Estimates for ideal, clean interfaces

Q: What does ML-predicted r2SCAN+rVV10 give for R-3m PtCoO2(01-12) on P4/mmm MnIr(101)?
A: The work of separation is 2.89 J m⁻².